Values estimated by a neural network for real and hypothetical materials (not calculations).

We ran ML-r²SCAN on the a-SiO2/a-HfO2 interface with La–U oxide interlayer (cation ratio 50:50) (remark: a learned potential made the glass; this method failed a lab check; the HfO2 is largely crystalline) and found that its threshold voltage shift is -0.327 V.

We ran ML-r²SCAN on the a-SiO2/a-HfO2 interface with Zr–Po oxide interlayer (cation ratio 75:25) (remark: a learned potential made the glass; this method failed a lab check; the HfO2 is largely crystalline) and found that its threshold voltage shift is -0.532 V.

We ran ML-r²SCAN on the a-SiO2/a-HfO2 interface with Tc–Sm oxide interlayer (cation ratio 75:25) (remark: a learned potential made the glass; this method failed a lab check; the HfO2 is largely crystalline) and found that its threshold voltage shift is -0.287 V.

We ran ML-r²SCAN on the a-SiO2/a-HfO2 interface with Ag–Tm oxide interlayer (cation ratio 75:25) (remark: a learned potential made the glass; this method failed a lab check; the HfO2 is largely crystalline) and found that its threshold voltage shift is -0.872 V.

We ran ML-r²SCAN on an amorphous SiO2/HfO2 gate stack with 3.6×10¹⁴ cations/cm² in its 50% Bi–50% Sn oxide dipole layer (remark: a learned potential made the glass; this method failed a lab check; the HfO2 is largely crystalline) and found that its threshold voltage shift is -0.371 V.

We ran ML-r²SCAN on the a-SiO2/a-HfO2 interface with Mo–Ca oxide interlayer (cation ratio 75:25) (remark: a learned potential made the glass; this method failed a lab check; the HfO2 is largely crystalline) and found that its threshold voltage shift is -0.419 V.

We ran ML-r²SCAN on the a-SiO2/a-HfO2 interface with U–La oxide interlayer (cation ratio 75:25) (remark: a learned potential made the glass; this method failed a lab check; the HfO2 is largely crystalline) and found that its threshold voltage shift is -0.266 V.

When the a-SiO2/a-HfO2 interface with Ti–Na oxide interlayer (cation ratio 75:25) is calculated with ML-r²SCAN (remark: a learned potential made the glass; this method failed a lab check; the HfO2 is largely crystalline), the threshold voltage shift is -0.597 V.

When the a-SiO2/a-HfO2 interface with Be–Ta oxide interlayer (cation ratio 50:50) is calculated with ML-r²SCAN (remark: a learned potential made the glass; this method failed a lab check; the HfO2 is largely crystalline), the threshold voltage shift is 0.017 V.

We ran ML-r²SCAN on amorphous SiO2/HfO2 with an oxide layer of 75% B and 25% Ga (remark: a learned potential made the glass; this method failed a lab check; the HfO2 is largely crystalline) and found that its threshold voltage shift is -0.067 V.

When the a-SiO2/a-HfO2 interface with V–Bi oxide interlayer (cation ratio 75:25) is calculated with ML-r²SCAN (remark: a learned potential made the glass; this method failed a lab check; the HfO2 is largely crystalline), the threshold voltage shift is -0.370 V.

When the a-SiO2/a-HfO2 interface with Ho–Ta oxide interlayer (cation ratio 75:25) is calculated with ML-r²SCAN (remark: a learned potential made the glass; this method failed a lab check; the HfO2 is largely crystalline), the threshold voltage shift is -0.235 V.